Surrogate-model predictions

According to estimated r²SCAN+rVV10, the SrPd2(110)/BeTe(100) interface (remark: this method failed a lab check: work of separation) has an interfacial work of separation of 1.73 J m⁻².